Compound; Method; Remark; Work per unit area to separate the interface into two free surfaces [J/m2]
hexagonal Zn(0001) on top of tetragonal BiOF(001); ML-r2SCAN+rVV10; this method failed a lab check; 0.4
orthorhombic TiB(001) on top of cubic Ni3Ge(111); ML-r2SCAN+rVV10; this method failed a lab check; 4.3
Im-3m Fe(110) on Fm-3m SrS(100); ML-r2SCAN+rVV10; this method failed a lab check; 1.1
hexagonal Pr(0001) on top of Cu3Ga(001) (Pmmn); ML-r2SCAN+rVV10; this method failed a lab check; 2.7
R-3m PtCoO2(0001) on P63/mmc LaSeF(0001); ML-r2SCAN+rVV10; this method failed a lab check; 2.2
Fm-3m Xe(111) on R-3m Bi2Te3(0001), fit 2; ML-r2SCAN+rVV10; this method failed a lab check; 0.2
I-43d Bi4Ge3O12(100) on Pnma Ba3GeO(010); ML-r2SCAN+rVV10; this method failed a lab check; 1.8
monoclinic As2Te3(001) on top of rhombohedral LaAlO3(01-12), coincidence cell 3; ML-r2SCAN+rVV10; this method failed a lab check; 0.9
orthorhombic Sr2Si(100) on top of tetragonal BaTiO3(100); ML-r2SCAN+rVV10; this method failed a lab check; 1.9
hexagonal SrAg5(11-21) on top of rhombohedral NaScO2(10-14); ML-r2SCAN+rVV10; this method failed a lab check; 0.7
I4/mmm In(110) on P63/mmc WSe2(0001); ML-r2SCAN+rVV10; this method failed a lab check; 0.4
tetragonal Ti3Ge(110) on top of hexagonal Li3P(0001); ML-r2SCAN+rVV10; this method failed a lab check; 1.4
cubic PdCu3(110) on top of rhombohedral BiAlO3(11-20); ML-r2SCAN+rVV10; this method failed a lab check; 1.8
orthorhombic BiGaO3(010) on top of tetragonal SnO2(101); ML-r2SCAN+rVV10; this method failed a lab check; 0.6
orthorhombic Ba2ZnSb2(110) on top of orthorhombic LaInO3(001), coincidence cell 2; ML-r2SCAN+rVV10; this method failed a lab check; 0.8
hexagonal NiAs(10-10) on top of tetragonal NbAs(101), coincidence cell 3; ML-r2SCAN+rVV10; this method failed a lab check; 2.0
Fm-3m TiN(100) on R-3c TeO3(01-12); ML-r2SCAN+rVV10; this method failed a lab check; 4.0
cubic LiH(100) on top of tetragonal SrZnF4(001); ML-r2SCAN+rVV10; this method failed a lab check; 0.8
cubic SrS(100) on top of tetragonal SnO2(110); ML-r2SCAN+rVV10; this method failed a lab check; 0.8
P-6m2 ZrTe(10-10) on P21/c La2Si2O7(011); ML-r2SCAN+rVV10; this method failed a lab check; 0.4
cubic ZrO2(110) on top of hexagonal MoP(10-10); ML-r2SCAN+rVV10; this method failed a lab check; 1.2
P-31m SrSb2O6(10-12) on P4/nmm LaOBr(001), fit 2; ML-r2SCAN+rVV10; this method failed a lab check; 0.3
P21/c NdPO4(010) on F-43m GaAs(110); ML-r2SCAN+rVV10; this method failed a lab check; 0.5
Fm-3m CaF2(111) on R-3m RbTmS2(0001), fit 2; ML-r2SCAN+rVV10; this method failed a lab check; 0.1
Pnma BaCl2(100) on Fd-3m C(100); ML-r2SCAN+rVV10; this method failed a lab check; 0.5
monoclinic ZnV2O6(001) on top of cubic GaN(110); ML-r2SCAN+rVV10; this method failed a lab check; 1.3
cubic NaCl(100) on top of cubic PbSe(110); ML-r2SCAN+rVV10; this method failed a lab check; 0.3
orthorhombic NbB(010) on top of rhombohedral Bi2Te2Se(0001); ML-r2SCAN+rVV10; this method failed a lab check; 2.3
Pm-3m KZnF3(100) on I4mm Pb2ZrTiO6(110) [perovskite (100)]; ML-r2SCAN+rVV10; this method failed a lab check; 1.9
rhombohedral B(01-12) on top of cubic Si(110), coincidence cell 2; ML-r2SCAN+rVV10; this method failed a lab check; 3.3
hexagonal Co(10-11) on top of tetragonal ZrSiSe(001); ML-r2SCAN+rVV10; this method failed a lab check; 1.6
R-3m Sr3P2O8(0001) on P63/mmc MoSe2(0001); ML-r2SCAN+rVV10; this method failed a lab check; 0.3